Machine-learning estimates, not calculations

ML-estimated r2SCAN+rVV10 gives a LaRh2 (110)/TiIr3 (110) junction a work of separation of 4.88 J/m². ML-estimated r2SCAN+rVV10 predicts that lanthanum (111) on a sodium fluoride (110) (rock salt type) substrate (remark: this method failed a lab check: a work of adhesion's change between two substrates) has a work of separation of 0.79 J/m². ML-estimated r2SCAN+rVV10 gives Pt3Sn(111) on SrO(001) (rock salt structure) (remark: this method failed a lab check: a work of adhesion's change between two substrates) a work of separation of 1.05 J/m². ML-estimated r2SCAN+rVV10 predicts that a magnesium niobate (100)/iron diphosphide (010) junction has a work of separation of 0.59 J/m².